Estimated by a model fitted to DFT

ML-estimated HSE06 run on HfSiO4 in I41/amd, Na in place of one Hf atom next to Re in place of one Hf atom finished: binding energy for all-neutral constituents = 7.2 eV
estimated HSE06 run on h-BN in P63/mmc, Ca on B's site next to Ge on B's site finished: binding energy of the +1 complex = 0.74 eV
ML-estimated HSE06 run on zinc-blende ZnS, Sc_Zn-F_i complex (remark: shallow levels aren't counted) finished: +1/0 thermodynamic level (from VBM) = 0.07 eV
ML-predicted HSE06 run on zinc-blende BAs, As monovacancy adjacent to W occupying one B site (remark: shallow levels aren't counted) finished: 0/-1 ionization level above the VBM = 1.52 eV
ML-estimated HSE06 run on sapphire (Al2O3), nearest-neighbour configuration of one Mn atom in an interstitial position and the Mg-on-Al substitution (remark: shallow levels aren't counted) finished: ε(0/-1) − E_V = 5.89 eV
ML-HSE06 run on monoclinic ZrO2, Na_Zr substitution beside Cu on the Zr site finished: energy lowering upon pairing, Cu_Zr(-2) + Na_Zr(-3) → Cu_Zr–Na_Zr(-5) = -0.52 eV
estimated HSE06 run on CuAu-I ordered InGaAs2, P on Ga's site next to Sb on In's site, an ordered alloy finished: binding energy of the neutral pair = 0.22 eV
ML-HSE06 run on diamond-cubic Ge in Fd-3m, 1NN complex of Ga occupying one Ge site with Mn at an interstitial site finished: energy released by the reaction Ga_Ge(-1) + Mn_i(+2) → Ga_Ge–Mn_i(+1) = 0.83 eV
ML-estimated HSE06 run on wurtzite ZnO in P63mc, V_Zn defect immediately neighbouring the F interstitial (remark: shallow levels aren't counted) finished: thermodynamic charge transition level (0/-1) from the valence band = 0.89 eV
ML-predicted HSE06 run on diamond (C), Cu interstitial paired with an O_i interstitial finished: binding energy of the complex formed via Cu_i(+1) + O_i(0) → Cu_i–O_i(+1) = 1.04 eV
surrogate HSE06 run on Hf0.5Zr0.5O2 in hafnia's polar orthorhombic form, with Hf and Zr in alternate (001) planes, P on Hf's site next to Te on O's site (remark: shallow levels aren't counted) finished: transition level above valence band (+5/+3) = 1.3 eV
ML-estimated HSE06 run on wurtzite AlN, first-neighbour pair formed by a single Ge atom replacing Al and the O_i defect (remark: shallow levels aren't counted) finished: thermodynamic charge transition level (-1/-3) from the valence band = 5.38 eV